{"formula": "La2Mg8UIn30", "sg": "P4/nbm", "xc": "ML-r2SCAN", "C_abs/V of a small sphere in water (400–700 nm) [μm²/μm³]": 8.2}
{"formula": "monoclinic Sr2Ge3Al", "sg": "Cm, #8", "xc": "ML-r2SCAN", "C_abs/V of a small sphere in water (400–700 nm) [μm²/μm³]": 13}